{"formula": "ordered Fr₃CaMnBr₃.₅Cl₃.₅", "sg": "Pm", "xc": "ML-r2SCAN", "r2SCAN band gap without spin-orbit coupling [eV]": 4.14}
{"formula": "PbPoO₃", "sg": "Imma", "xc": "ML-r2SCAN", "r2SCAN band gap without spin-orbit coupling [eV]": 1.71}
{"formula": "BiHg₄S₂Cl₅", "sg": "P2₁", "xc": "ML-r2SCAN", "r2SCAN band gap without spin-orbit coupling [eV]": 2.63}
{"formula": "Mg₂BeZnS₄", "sg": "I4̄2m", "xc": "ML-r2SCAN", "r2SCAN band gap without spin-orbit coupling [eV]": 3.69}
{"formula": "Ca2SrAs2", "sg": "P-3m1", "xc": "ML-r2SCAN", "r2SCAN band gap without spin-orbit coupling [eV]": 1.81}
{"formula": "MgBi2O5", "sg": "Pbca", "xc": "ML-r2SCAN", "r2SCAN band gap without spin-orbit coupling [eV]": 1.01}
{"formula": "ordered RaTe₀.₅S₀.₅", "sg": "P4/mmm", "xc": "ML-r2SCAN", "r2SCAN band gap without spin-orbit coupling [eV]": 2.23}
{"formula": "Tl2NpPuS4", "sg": "P2/m", "xc": "ML-r2SCAN", "r2SCAN band gap without spin-orbit coupling [eV]": 0.60}
{"formula": "Cs2KAu(CN)6", "sg": "P21/c", "xc": "ML-r2SCAN", "r2SCAN band gap without spin-orbit coupling [eV]": 4.71}
{"formula": "NdSF", "sg": "P6̄m2", "xc": "ML-r2SCAN", "remark": "4f levels left out", "r2SCAN band gap without spin-orbit coupling [eV]": 1.67}
{"formula": "Fr₂Li₂SiSe₄", "sg": "C2/m", "xc": "ML-r2SCAN", "r2SCAN band gap without spin-orbit coupling [eV]": 2.69}
{"formula": "strontium hydroxide fluoride", "sg": "Pmn2₁", "xc": "ML-r2SCAN", "r2SCAN band gap without spin-orbit coupling [eV]": 5.31}
{"formula": "Cs₂K₄TlGaP₄", "sg": "Cm", "xc": "ML-r2SCAN", "r2SCAN band gap without spin-orbit coupling [eV]": 0.85}
{"formula": "LiBiSnS₄", "sg": "Imma", "xc": "ML-r2SCAN", "r2SCAN band gap without spin-orbit coupling [eV]": 0.76}
{"formula": "C2H6Cl4SeSn", "sg": "P21/c", "xc": "ML-r2SCAN", "r2SCAN band gap without spin-orbit coupling [eV]": 3.00}
{"formula": "N₁₄H₁₈MgO", "sg": "C2/c", "xc": "ML-r2SCAN", "r2SCAN band gap without spin-orbit coupling [eV]": 4.06}
{"formula": "Mg₃₀MnVO₃₂", "sg": "P4/mmm", "xc": "ML-r2SCAN", "r2SCAN band gap without spin-orbit coupling [eV]": 1.90}
{"formula": "TlBC4N4", "sg": "I41/a", "xc": "ML-r2SCAN", "r2SCAN band gap without spin-orbit coupling [eV]": 5.52}
{"formula": "Li₃NO₄", "sg": "Pbca", "xc": "ML-r2SCAN", "r2SCAN band gap without spin-orbit coupling [eV]": 5.26}
{"formula": "palladium diselenide", "sg": "Pbca", "xc": "ML-r2SCAN", "r2SCAN band gap without spin-orbit coupling [eV]": 0.15}
{"formula": "Li₃PaS₄", "sg": "P2/c", "xc": "ML-r2SCAN", "r2SCAN band gap without spin-orbit coupling [eV]": 1.93}
{"formula": "Cs₇SbTe₂", "sg": "P2₁/m", "xc": "ML-r2SCAN", "r2SCAN band gap without spin-orbit coupling [eV]": 0.94}
{"formula": "SnBr₃", "sg": "C2/m", "xc": "ML-r2SCAN", "r2SCAN band gap without spin-orbit coupling [eV]": 2.01}
{"formula": "B₁₇H₁₇NO₅", "sg": "P1̄", "xc": "ML-r2SCAN", "r2SCAN band gap without spin-orbit coupling [eV]": 4.37}